Neural-network predictions for possibly hypothetical materials (not simulated directly):

With ML-r²SCAN, we obtain for melt-quenched amorphous tellurium yttrium oxynitride (Y/(Te+Y) = 0.27, N/(N+O) = 0.3) (remark: a learned potential made the glass) an energy of formation of -1.54 eV atom⁻¹.
With ML-r²SCAN, we obtain for the Ag_Sr–Sr_Ag double antisite in SrAg2P2 (I4/mmm) (charge: 0) a formation energy of a pair of neighbouring anti-site defects of 2.68 eV.
With ML-r2SCAN+rVV10 with HSE06 band edges, we obtain for the Ag(111)–TeO2(100) (paratellurite type) interface an n-SBH of 1.57 eV.
With ML-HSE06+SOC, we obtain for the ZnSe/Ga0.8125In0.1875As interface, coherently strained to (001)-oriented Si0.75Ge0.25 (remark: this method failed a lab check) a barrier height for holes going from the first layer to the second layer of -0.99 eV.
Calculations on P63/mmc Sc2O2S(0001) on a Pnma CaSnO3(001) substrate with ML-r2SCAN+rVV10 with HSE06 band edges yield a barrier height for holes going from the film to the substrate of 1.99 eV.
Calculations on P on S's site in Ta2Sn3S8 (Pbam) (in the growth that favours it most) with ML-r2SCAN with HSE06 band edges (remark: further charges may be stable) yield a defect formation energy with EF halfway between the VBM and CBM of 1.02 eV.
With an ML model of a dielectric-dependent hybrid+SOC, we obtain for the SrHfO3/Ca0.5Ba0.5SnO3 interface, coherently strained to (001)-oriented SrHf0.5Ti0.5O3 (remark: this method failed a lab check) a barrier height for electrons going from the first layer to the second layer of -2.58 eV.
With ML-r2SCAN+rVV10 with HSE06 band edges, we obtain for the Sr(111)–CeO2(110) (fluorite type) interface an n-SBH of 0.66 eV.
With ML-r²SCAN, we obtain for Na2ZrO3 (C2/m) an electron effective mass m* of 1.26 m_0.
Calculations on Os on H-terminated diamond(001) with ML-r2SCAN with HSE06 band edges (remark: this method failed a lab check) yield an n-SBH of 4.91 eV.
With ML-r2SCAN+rVV10, we obtain for melt-quenched amorphous Zr0.49Y0.22Al0.19Ba0.1O1.7 (remark: a learned potential made the glass) a material density of 5.02 g cm⁻³.
Calculations on melt-quenched amorphous Ge0.57Zr0.28Bi0.15O1.93 with ML-r2SCAN+rVV10 (remark: a learned potential made the glass) yield a material density of 5.09 g cm⁻³.
Calculations on amorphous Hf0.6Sc0.4O1.8 on GaN with ML-r2SCAN with hybrid band edges (remark: a learned potential made the glass; this method failed a lab check) yield a conduction band discontinuity (insulator minus the semiconductor) of 1.82 eV.
Calculations on bilayer TaMnTe5 with ML-r2SCAN+rVV10 (remark: this method failed a lab check) yield a separation energy per unit area of 0.363 J/m^2.
With ML-r²SCAN, we obtain for Cs3KO2 (C2/m) a heat of formation of -1.13 eV atom⁻¹.
With ML-r2SCAN+U and HSE06, we obtain for Ca2NiTeO6 (C2/m) an electronic dielectric constant of 3.74.
With ML-r2SCAN+rVV10, we obtain for ZrS2 monolayer/1T-TaS2 an unrelaxed interfacial cleavage energy of 0.25 J/m^2.
Calculations on an isolated As impurity in Ga (P63/mmc) with ML-r²SCAN yield a solution energy referenced to the solute's elemental chemical potential of 0.44 eV.
Calculations on LiTi2N3 (Cmcm) with ML-r²SCAN yield an estimated electronic band gap of 0.36 eV.
With ML-r2SCAN+rVV10, we obtain for a (021) slab of LiAlSnTe2Se2 (C2) a VBM depth below vacuum of 5.69 eV.
Calculations on Tc3Sc on amorphous Al2O3 with ML-r²SCAN (remark: a learned potential made the glass) yield a work of separation with slabs frozen at the interface geometry of 3.20 J/m^2.
With ML-r2SCAN+rVV10, we obtain for the Fd-3m LaNi2(111)/P-1 HfZrO4(101) [baddeleyite (-101)] interface (remark: this method failed a lab check) a work of separation per unit area of 1.92 J/m^2.
Calculations on Ti2MoRh9 (P4/mmm) with ML-GGA-PBEsol yield a room-temperature resistivity of 12.8 μΩ·cm.
With ML-r²SCAN, we obtain for AlTi4N5 (I4/mmm) a room-temperature resistivity of 27.2 μΩ·cm.